Output of a DFT surrogate for materials that may not exist.

Crystal	Symmetry	Case	Theory	Specific surface energy [J m⁻²]
PtTiO4	P2/c	(120)-oriented surface	ML-r2SCAN	1.45
HgCd4Te5	P21	(001) surface	ML-r2SCAN+rVV10	0.30
Mo2O5	Cmmm	(150) surface	ML-r2SCAN	0.67
Hf2Mn3Pt	P63/mmc	(20-21)-oriented surface	ML-r2SCAN	2.16
La2CuNbS4	I-4	(101) surface	ML-r2SCAN	0.63
Ba2SbInSe5	Cmc21	(100)-oriented surface	ML-r2SCAN+rVV10	0.66
AsON	I212121	(100) surface	ML-r2SCAN	0.75
BiCuRuO5	C2/c	(22-1) surface	ML-r2SCAN	0.75
MoVW	P4/nmm	(111)-oriented surface	ML-r2SCAN	3.38
C13H14FNO6	P-1	(0001) surface	ML-r2SCAN+rVV10	0.12
Ca3AgAl3	C2/m	(22-1) surface	ML-r2SCAN	0.78
Y2In3Ag	Imma	(121)-oriented surface	ML-r2SCAN	0.93